B9N91 glass by ML-DFT-r2SCAN (remark: a learned potential made the glass; the modulus is about 15% above a fully relaxed glass's) -> tensile modulus 45.1 GPa
Si0.76N0.24 glass (mass density 2.550 g cm⁻³) by ML-r2SCAN+rVV10 (remark: a learned potential made the glass) -> tensile modulus 146 GPa
glassy B9Cr57Fe20Ni14 by ML-DFT-r2SCAN (remark: a learned potential made the glass; the modulus is about 15% above a fully relaxed glass's) -> tensile modulus 134 GPa
amorphous Si62B25Al13 oxide by ML-r2SCAN+rVV10 (remark: a learned potential made the glass) -> tensile modulus 57 GPa
SiO2-B2O3-Na2O glass (24.1 mol% B2O3 and 13.8 mol% Na2O, balance SiO2) by ML-r2SCAN+rVV10 (remark: a learned potential made the glass) -> tensile modulus 42.9 GPa
In15Si44Te41 glass by ML-r2SCAN+rVV10 (remark: a learned potential made the glass) -> tensile modulus 35.7 GPa
Zn0.59Si0.22Al0.19OxNy glass (N/(N+O) = 0.74) by ML-r2SCAN+rVV10 (remark: a learned potential made the glass) -> tensile modulus 143 GPa
amorphous Si57C30H7B6 at 2.366 g/cm³ by ML-r2SCAN+rVV10 (remark: a learned potential made the glass) -> tensile modulus 153 GPa